Estimates from a network trained on simulations for known or invented materials (not first-principles results):

Crystal  Symmetry  Theory  Density [g/cm³]
Sr2H3NO7  P-1  ML-r2SCAN+rVV10  3.39